At room temperature, Nb3BC [Cmcm] has an ML-estimated transverse sound velocity of 4.3 mm/μs.
Key facts about Cd0.4Zn0.6Al2S4
• ML-estimated energy gap: 3.76 eV
The standard ML-estimated band gap of GdRhS3 is 0.85 eV.
FeMo2YO8? ML-estimated atomic volume is 13.22 Å^3.
It is well established that the ML-estimated thermal conductivity κ of Cs4AuSSe3 is 0.364 W/mK.
Likewise, Hg6FeK4Ge4Te17 possesses an ML-estimated bandgap of 1.02 eV.
Exercise 4. Use the fact that the ML-estimated coefficient of thermal conductivity of AlLi3P2Se8 is 1.8 W/(m K).
In Y2Sn2Te7 the ML-estimated enthalpy of formation is -0.84 eV/atom at room temperature.